Approximate values from a learned model for materials that may not exist (not calculations):

compound	space group	method	result
Zn2InCr3O8	R-3m, no. 166	ML-HSE06	electronic permittivity 4.22
Fe7B7As2O24	P-1	ML-HSE06	electronic permittivity 4.03
CuBF5	C2/c, no. 15	ML-r2SCAN+rVV10 and HSE06	electronic permittivity 1.98
Ca3Hg6Se4Cl22	Pbcm, no. 57	ML-r2SCAN and r2SCAN+rVV10	electronic permittivity 3.75
ZnSnSbP	I212121, no. 24	ML-r²SCAN	electronic permittivity by r2SCAN 15.1
NdAlO3	Pna21, no. 33	ML-HSE06	electronic permittivity 3.79
CsFe3(TeO3)2F6	P-3m1, no. 164	ML-HSE06	electronic permittivity 3.20
B2Te2O9	C2, no. 5	ML-r2SCAN and r2SCAN+rVV10	electronic permittivity 3.47
MoB2O6	P2221, no. 17	ML-r²SCAN	electronic permittivity by r2SCAN 3.24
Ta3NbKrF22	P-1, no. 2	ML-r2SCAN and r2SCAN+rVV10	electronic permittivity 2.24
Rb2LiAsO4	P4/nnc, no. 126	ML-HSE06	electronic permittivity 2.55
AgLiS2O7	P-1	ML-r²SCAN	electronic permittivity by r2SCAN 2.63